Neural-network predictions for known or invented materials (not calculations)

Q: What does ML-r2SCAN give for a Ga3N5Sr3(10-1) slab [P-1] (from the bulk band edges)?
A: The ionization energy is 2.8 eV.

Q: What does ML-r²SCAN+rVV10 give for osmium oxytetrafluoride [P2_1/c]?
A: The G is 12 GPa.

Q: What does ML-r2SCAN give for an isolated Mn solute atom in body-centered cubic platinum?
A: The solution enthalpy referenced to the pure solute element is -2.2 eV.

Task: estimate the ML-r2SCAN result for In solute in Au at 450 K.
Answer: grain-boundary segregation free energy ΔG_seg -0.3 eV

Task: estimate the ML-r²SCAN+rVV10 with HSE06 band edges result for the Ag4SiO4(111) (P4_2/n)/CdSe(11-20) (P6_3mc) heterojunction.
Answer: hole barrier from the film into the substrate -0.2 eV

Task: estimate the ML-r²SCAN+rVV10 result for a-Si–Y–Ca–O–N (27.1 at.% Si, 6.1 at.% Y, 2.9 at.% Ca, 58.7 at.% O and 5.1 at.% N) (remark: a learned potential made the glass).
Answer: Young modulus 83 GPa

Task: estimate the ML-r2SCAN result for Y3Pt on amorphous Al2O3 with 4.5 O/nm² between them (remark: a learned potential made the glass).
Answer: unrelaxed W_sep 3.4 J/m²

Q: What does ML-r2SCAN give for K2VO2S [Cmcm]?
A: The εs is 8.

Q: What does ML-r²SCAN+rVV10 with HSE06 band edges give for the RuAs2(101) (Pnnm)/Ga2O3(100) (C2/m) heterojunction?
A: The hole barrier from the film into the substrate is 3.3 eV.

Q: What does ML-r2SCAN give for a Ga3TeTi4(100) slab [I4/mmm]?
A: The DFT-r2SCAN adsorption energy of atomic hydrogen is -0.9 eV.

Q: What does ML-r2SCAN give for a CdCr2In2MgS8(001) slab [P1]?
A: The ionization energy is 5.8 eV.

Task: estimate the ML-r²SCAN+rVV10 result for the CdCl2(0001) (R-3m)/Ag3PSe4(010) (Pmn2_1) interface (remark: this method failed a lab check).
Answer: interfacial work of separation 0.2 J/m²

Q: What does ML-r²SCAN+rVV10 give for a Cd(0001) contact to single-layer ZrSe2?
A: The unrelaxed work of adhesion is 0.6 J/m².

Task: estimate the ML-r2SCAN result for Ho6Ni2Ge [Immm].
Answer: plasma frequency ωp 1.7 eV

Task: estimate the ML-r²SCAN with HSE06 band edges result for LaRh2 in contact with 4H-SiC(0001) (remark: this method failed a lab check).
Answer: Ec − EF at the interface 1.5 eV

Q: What does ML-r²SCAN with HSE06 band edges give for a Be monovacancy in BeP2Si [Pna2_1] (at the defect's most favorable μ limit) (remark: further charges may be stable)?
A: The ΔHf (EF = E_VBM + Eg/2) is 2.2 eV.